Estimated by a model fitted to DFT

[ML-predicted r2SCAN+rVV10] Fd-3m Ti2C(110) on Fm-3m Mg2Si(110) (remark: this method failed a lab check: work of separation): work of separation (WoS) = 2.94 J m⁻²
[ML-predicted r2SCAN+rVV10] P63/mmc Ru(0001) on R-3m HgIn(01-12): work of separation (WoS) = 2.9 J m⁻²
[ML-predicted r2SCAN+rVV10] BaSO4 (100)–Al (111) interface (remark: this method failed a lab check: a work of adhesion's change between two substrates): interfacial cleavage energy = 0.62 J m⁻²
[ML-predicted r2SCAN+rVV10] KNbO3 (100) with a SmRh (100) overlayer (remark: this method failed a lab check: work of separation): work of separation (WoS) = 1.44 J m⁻²
[ML-predicted r2SCAN+rVV10] TmIn3 (111) with a ZrW2 (111) overlayer: work of separation (WoS) = 3.67 J m⁻²
[ML-predicted r2SCAN+rVV10] P6/mmm LaZn5(10-10) on I4/mmm Gd2BiO2(001): work of separation (WoS) = 2.28 J m⁻²
[ML-predicted r2SCAN+rVV10] NdCd (100) with a PtGe (001) overlayer: work of separation (WoS) = 3.24 J m⁻²
[ML-predicted r2SCAN+rVV10] Pnma PtSi(011) on Cmcm TaB(111): work of separation (WoS) = 3.46 J m⁻²
[ML-predicted r2SCAN+rVV10] WSi2 (110)–Rh (001) interface (remark: this method has passed no lab check, and failed one on pairs that react): interfacial cleavage energy = 5.27 J m⁻²
[ML-predicted r2SCAN+rVV10] TiIr3 (110) with an Al (100) overlayer: work of separation (WoS) = 5.43 J m⁻²
[ML-predicted r2SCAN+rVV10] P-3m1 SiTe2(10-10) on I4/mcm Co2B(101): work of separation (WoS) = 2.47 J m⁻²
[ML-predicted r2SCAN+rVV10] Si (111) with a TaIr3 (100) overlayer (remark: this method failed a lab check: work of separation): work of separation (WoS) = 4.52 J m⁻²
[ML-predicted r2SCAN+rVV10] tetragonal MoO2 (001) with a Pd2Ge (10-10) overlayer: work of separation (WoS) = 1.8 J m⁻²
[ML-predicted r2SCAN+rVV10] Fm-3m Mg2Sn(111) on P42/mnm MgF2(101): work of separation (WoS) = 0.51 J m⁻²
[ML-predicted r2SCAN+rVV10] Pd2B (010) with a Na (110) overlayer: work of separation (WoS) = 1.74 J m⁻²
[ML-predicted r2SCAN+rVV10] Fm-3m Al(100) on Fm-3m CoSi2(111): work of separation (WoS) = 2.32 J m⁻²
[ML-predicted r2SCAN+rVV10] PrCd (110) with an Ag (100) overlayer: work of separation (WoS) = 2.02 J m⁻²
[ML-predicted r2SCAN+rVV10] Rh2P (111) with a LaZn (111) overlayer: work of separation (WoS) = 2.84 J m⁻²
[ML-predicted r2SCAN+rVV10] CaMg2Bi2 (0001) with a TaC (100) overlayer (remark: this method failed a lab check: work of separation): work of separation (WoS) = 0.98 J m⁻²
[ML-predicted r2SCAN+rVV10] ferroelectric orthorhombic HfO2 (100) with a CaSb2O6 (10-12) overlayer: work of separation (WoS) = 2.11 J m⁻²
[ML-predicted r2SCAN+rVV10] Mg2Sn (111) with a CuAu (110) overlayer (remark: this method failed a lab check: work of separation): work of separation (WoS) = 1.66 J m⁻²
[ML-predicted r2SCAN+rVV10] R-3m LiRhO2(0001) on 4H SiC(0001)A: work of separation (WoS) = 3.14 J m⁻²
[ML-predicted r2SCAN+rVV10] Rh2P (110) with a Hf5Ge3 (10-10) overlayer: work of separation (WoS) = 4.07 J m⁻²
[ML-predicted r2SCAN+rVV10] MgSe (100) with a NiAs (10-10) overlayer (remark: this method failed a lab check: work of separation): work of separation (WoS) = 0.4 J m⁻²